Formula; Symmetry; Theory; CIE 1976 lightness
HfSc₂Ag₂As₂; R-3m, No. 166; ML-DFT-r2SCAN; 71.7
CuAu4Sn; Pmmm; ML-DFT-r2SCAN; 87.7
VY₂Te₂; I4/mmm, No. 139; ML-r2SCAN+rVV10; 63.5
Sr₂Pd₆SnSb; C2/m, No. 12; ML-DFT-r2SCAN; 77.5
Sc₅Rh₄Ga; P4/mmm, No. 123; ML-DFT-r2SCAN; 73.7
Pt₅SbSe₃; Immm, No. 71; ML-DFT-r2SCAN; 77.9
NiAgTl₂; P-3m1, No. 164; ML-DFT-r2SCAN; 82.8
Mg₂Rh₉Ir; C2/c, No. 15; ML-DFT-r2SCAN; 89.7